Surrogate-model predictions

Compound	Functional	Remark	Separation work [J/m²]
LaH2(111) (Fm-3m) deposited on AuSn(0001) (P6_3/mmc)	surrogate r²SCAN+rVV10	-	2.06
P2/c MgWO4(110) on Fd-3m C(110)	surrogate r²SCAN+rVV10	-	1.19
BeS(110) (F-43m) deposited on FeSe2(010) (Pnnm)	surrogate r²SCAN+rVV10	-	1.59
Pd4Se(110) (P-42_1c) deposited on ScS(100) (Fm-3m)	surrogate r²SCAN+rVV10	-	2.69
ScB2(10-11) (P6/mmm) deposited on Ni3Ge(111) (Pm-3m)	surrogate r²SCAN+rVV10	-	3.67
SrAgP(10-12) (P6_3/mmc) deposited on KCl(100) (Fm-3m)	surrogate r²SCAN+rVV10	-	0.46
Ni(110) (Fm-3m) deposited on ZnTe(100) (F-43m)	surrogate r²SCAN+rVV10	this method failed a lab check: work of separation	1.77
FeCo(110) (Pm-3m) deposited on Ba2Nb5O9(001) (P4/mmm)	surrogate r²SCAN+rVV10	-	2.17